Rough figures, taken from calculations and perturbed at random.

The approximate DFT-HSE06 number for the energy change on moving from the main interface site to an interstitial site in the interface of nitrogen substituted for germanium or silicon at the interface of Si0.75Ge0.25 grown on Si(110) (1.19·10¹⁴ at./cm²) (remark: another sort of site lies lower; the alloy is an ordered stand-in) is about -0.27 eV.
With approximate DFT-r2SCAN, the segregation energy relative to bulk silicon for Se in place of Ge or Si at the interface of Si on Si0.75Ge0.25(001) (1.66×10¹⁴ per cm²) (remark: the alloy is an ordered stand-in) is 0.00 eV.
Approximate DFT-HSE06 metastable (0/−) defect level below the bottom of the conduction band for the Mg–F complex (Mg_Ga–F_N) in wurtzite GaN: 0.52 eV.
Based on approximate HSE06 + spin-orbit coupling, the valence-band offset (In0.4375Ga0.5625Sb minus MgTe) for the Ga0.5625In0.4375Sb/magnesium telluride heterojunction grown on CdSe0.25Te0.75(110) (remark: a layer has next to no gap) is estimated at 1.8 eV.
Note that the approximate DFT-r2SCAN migration barrier in all three dimensions for diffusion of interstitial He in anatase TiO2 (net charge 0) is 0.18 eV.
Turning to the vacancy–Mg complex (V_O–Mg_Al) in corundum (Al2O3), the approximate PBE0 E_bind (> 0 is attractive) for Mg_Al^{-} + V_O^{+} -> (Mg_Al-V_O)^{0} amounts to 0.92 eV.
The approximate r2SCAN (Ansatz, on a learned potential's structure, mesh ang: 45) number for the segregation energy per defect of a Σ19(116) tungsten grain boundary containing an interstitial boron impurity at site 2 is -3.96 eV.
